| Formula | Symmetry | Functional | Result |
|---|---|---|---|
| rhombohedral Sr3GdRhSe6 | R-3c | ML-r2SCAN and HSE06 | R (below Eg) 0.198 |
| tetragonal LaSiSc5 | P4/mmm | ML-r²SCAN | density 3.75 g/cc |
| monoclinic ScPdZn11 | C2/m | ML-r²SCAN | Poisson coefficient 0.307 |
| monoclinic Ba2Sb6O17 | P2_1 | ML-r²SCAN | maximum longitudinal piezoelectric modulus e 0.23 C m⁻² |
| rhombohedral Rh8Ge | R-3 | ML-r²SCAN | total DOS at the Fermi energy 1.23 per eV per atom |
| orthorhombic Hf7Rh2Pt2 | Imm2 | ML-r²SCAN | cohesive energy 6.84 eV/atom |
| rhombohedral SrMg4Cu2Sn | R-3m | ML-r²SCAN | reflectivity (650 nm) 64.9 % |
| orthorhombic K5OICl2 | Immm | ML-r2SCAN+rVV10 shifted to the HSE06 gap | index of refraction for c-polarized light (589 nm) 1.64 |